Properties predicted by machine learning for materials that may not exist (not first-principles results)

Formula; Method; Remark; Electron barrier [eV]
amorphous Ta0.9P0.1O2.14N0.24 on monolayer WSe2; ML-r2SCAN with hybrid band edges; "a learned potential made the glass; this method failed a lab check"; 0.12
4H-SiC/amorphous Er0.6Tm0.4O1.5 interface; ML-r2SCAN with hybrid band edges; "a learned potential made the glass; this method failed a lab check; 4f levels left out"; -0.09
GaN/amorphous B0.8Sn0.2O1.4 interface; ML-r2SCAN with hybrid band edges; "a learned potential made the glass; this method failed a lab check"; 2.30
Si/amorphous B0.9Ga0.1O1.5 interface; ML-r2SCAN with hybrid band edges; "a learned potential made the glass; this method failed a lab check"; 3.15
GaN/amorphous Zr0.8Sn0.2O1.22N0.52 interface; ML-r2SCAN with hybrid band edges; "a learned potential made the glass; this method failed a lab check"; 0.26
amorphous Si0.8Be0.2O1.8 on monolayer WSe2; ML-r2SCAN with hybrid band edges; "a learned potential made the glass; this method failed a lab check"; 2.32
amorphous Ge0.5Sc0.5O1.27N0.32 on GaN; ML-r2SCAN with hybrid band edges; "a learned potential made the glass; this method failed a lab check"; 1.33
amorphous Ta0.9Sc0.1O2.4 on 4H-SiC; ML-r2SCAN with hybrid band edges; "a learned potential made the glass; this method failed a lab check"; 0.37
ML MoS2/amorphous Zr0.8Ta0.2O2.1 interface; ML-r2SCAN with hybrid band edges; "a learned potential made the glass; this method failed a lab check"; 1.65
GaSb/amorphous MgSiO3 interface; ML-r2SCAN with hybrid band edges; "a learned potential made the glass; this method failed a lab check"; 3.06
Si/amorphous Pr0.6Ga0.4O1.5 interface; ML-r2SCAN with hybrid band edges; "a learned potential made the glass; this method failed a lab check; 4f levels left out"; 1.31
InGaP2/amorphous Sm2O3 interface; ML-r2SCAN with hybrid band edges; "a learned potential made the glass; this method failed a lab check; 4f levels left out"; 1.44
InAlAs2/amorphous Y2O3 interface; ML-r2SCAN with hybrid band edges; "a learned potential made the glass; this method failed a lab check"; 1.57
Ge/amorphous SiZrO4 interface; ML-r2SCAN with hybrid band edges; "a learned potential made the glass; this method failed a lab check"; 3.07
4H-SiC/amorphous Ta0.7Hf0.3O2.35 interface; ML-r2SCAN with hybrid band edges; "a learned potential made the glass; this method failed a lab check"; 0.45
GaN/amorphous Ti0.9Ta0.1O1.76N0.2 interface; ML-r2SCAN with hybrid band edges; "a learned potential made the glass; this method failed a lab check"; 0.45
Si/amorphous Zn0.9Ba0.1O0.86N0.1 interface; ML-r2SCAN with hybrid band edges; "a learned potential made the glass; this method failed a lab check"; -0.67
4H-SiC/amorphous Ba0.7B0.3O1.15 interface; ML-r2SCAN with hybrid band edges; "a learned potential made the glass; this method failed a lab check"; 0.02
amorphous Si0.7Hf0.3O2 on monolayer MoSe2; ML-r2SCAN with hybrid band edges; "a learned potential made the glass; this method failed a lab check"; 2.34
4H-SiC/amorphous CaO interface; ML-r2SCAN with hybrid band edges; "a learned potential made the glass; this method failed a lab check"; -0.60
amorphous Si0.7Y0.3O1.85 on Si; ML-r2SCAN with hybrid band edges; "a learned potential made the glass; this method failed a lab check"; 2.38
ML WS2/amorphous Nb0.7Ga0.3O2.2 interface; ML-r2SCAN with hybrid band edges; "a learned potential made the glass; this method failed a lab check"; 0.26
GaN/amorphous Mg0.7B0.3O1.15 interface; ML-r2SCAN with hybrid band edges; "a learned potential made the glass; this method failed a lab check"; 2.17
GaN/amorphous La0.6Al0.4O1.09N0.27 interface; ML-r2SCAN with hybrid band edges; "a learned potential made the glass; this method failed a lab check"; 1.49